Machine-learning estimates, not calculations

Compound, Symmetry, Case, Method, Remark, Result
4H-SiC, P6_3mc, complex formed by Te at the C position and Ge at the Si position (Te_C–Ge_Si), ML-estimated HSE06, -, binding energy Eb for (Ge_Si-Te_C)^× formed from Ge_Si^× + Te_C^× (positive means attraction) -0.04 eV
wurtzite ZnO, P63mc, Cu on Zn's site next to Ti on Zn's site, ML-estimated HSE06, shallow levels aren't counted, (+/2+) double donor level above the valence band 1.84 eV